Surrogate-model predictions

fcc Ni(100)/orthorhombic PtSi(101) by surrogate r2SCAN+rVV10 → W_sep 3.71 J/m²
P63/mmc MnAs(10-11) on Fm-3m Pb(100) by surrogate r2SCAN+rVV10 → W_sep 1.2 J/m²